# Machine-learning estimates for possibly hypothetical materials

crystal & symmetry & functional & cohesive energy [eV/atom] \\
\hline
Mg$_4$AsAuCN & #187 & ML-r²SCAN & 3.6 \\
ZrNiAu & #107 & ML-r²SCAN & 5.1 \\
Sr$_2$In$_5$NiAg$_2$Pt & #160 & ML-r²SCAN & 3.3 \\
MgAgIn & P-62m & ML-r²SCAN & 2.4 \\
Y5RhPd4 & I4/mcm & ML-r²SCAN & 5.1 \\
Y5Fe2Co2P8Ru2 & Pm & ML-r²SCAN & 5.3 \\
YTi15S32 & R-3m & ML-r²SCAN & 5.1 \\
RbHgScF$_6$ & #149 & ML-r²SCAN & 4.3 \\
C13H18BrNO & P-1 & ML-r2SCAN+rVV10 & 4.6 \\
MgAlGa3 & P21/c & ML-r²SCAN & 2.8 \\
Na3La13V4TeRh2O36 & P-1 & ML-r²SCAN & 6.2 \\
SiZnB$_6$ & #47 & ML-r²SCAN & 5.3 \\
Y$_5$Ru$_4$As$_2$P$_2$O$_6$ & #139 & ML-r²SCAN & 6.3 \\
Sr3MgSnSi3O12 & Ia-3 & ML-r²SCAN & 5.9 \\
Y3GaSe6 & Cmc21 & ML-r²SCAN & 4.8 \\
Ba$_2$HIO$_6$ & #8 & ML-r²SCAN & 4.2 \\
LaPdGa$_4$ & #63 & ML-r²SCAN & 3.9 \\
SrCaAg & P4/mmm & ML-r²SCAN & 2.4 \\
Cs5RbPtTe2 & Pm & ML-r2SCAN+rVV10 & 2.6 \\
Mg$_4$SiO$_6$ & #9 & ML-r²SCAN & 5.5 \\
MgSO3 & P21/m & ML-r2SCAN+rVV10 & 4.7 \\
IrPt$_{21}$Ge$_8$Bi$_6$ & #8 & ML-r²SCAN & 5.0 \\
Li$_{10}$Ca$_9$Ga$_6$Mg$_4$Au$_{16}$Te$_{15}$ & #123 & ML-r²SCAN & 3.4 \\
LiCaSb & #216 & ML-r2SCAN+rVV10 & 3.2 \\
Al$_3$GaTe$_4$ & #121 & ML-r²SCAN & 3.2 \\
Ga$_5$Si$_2$ & #15 & ML-r2SCAN+rVV10 & 3.5 \\
SnInGe$_4$As$_2$ & #160 & ML-r2SCAN+rVV10 & 3.6 \\
GaSbO$_4$ & #18 & ML-r2SCAN+rVV10 & 4.7 \\
C$_{32}$H$_{30}$Ru$_2$O$_8$ & #1 & ML-r2SCAN+rVV10 & 5.1 \\
YAuSe$_2$ & #156 & ML-r2SCAN+rVV10 & 4.6 \\
CaAg$_2$Se$_2$ & #164 & ML-r2SCAN+rVV10 & 3.8 \\
SrLa$_2$O$_2$ & #139 & ML-r2SCAN+rVV10 & 5.7 \\